Ir₀.₂₁Ga₀.₁Ge₀.₀₆Se₀.₅₅S₀.₀₈ glass by ML-r2SCAN+D3 (remark: a learned potential made the glass) → formation energy per atom (ΔEf) -0.64 eV atom⁻¹
MgOs/a-ZrO₂ by ML-r2SCAN (remark: a learned potential made the glass; this method failed a lab check) → EWF 3.56 eV
orthorhombic Ag₂SO₄ (011) covered by monoclinic MoO₂ (010), lattice match 2 by ML-r2SCAN+rVV10 (remark: this method failed a lab check) → ideal work of separation (W_sep) 0.80 J/m2
KAgZrTe₃ (space group No. 63) by ML-r2SCAN → estimated energy band gap 0.07 eV
Al2GeTe (space group I-42d), (110) surface by an ML model of the study of adsorption in HSE06 (starting from r2SCAN's structures) → energy of hydrogen adsorption with the Heyd–Scuseria–Ernzerhof (HSE06) functional -0.04 eV
K₃Rb₂BSb₂As₂(100) surface (space group No. 2), from the bulk band edges by ML-r2SCAN → E_vac − E_VBM 2.55 eV
Rb₄Mo₁₄N₂₁ (space group No. 174), neutral V_N defect, in the nitrogen-rich limit by ML-r2SCAN → formation energy E_f 0.81 eV
interface of LaScO₃ with BaSnₓGe₁₋ₓO₃ (x = 0.25) (substrate: AgNbO₃(001)) by an ML model of a dielectric-dependent hybrid + spin-orbit coupling (remark: this method failed a lab check) → conduction band lineup (BaSn₀.₂₅Ge₀.₇₅O₃ measured from LaScO₃) -4.04 eV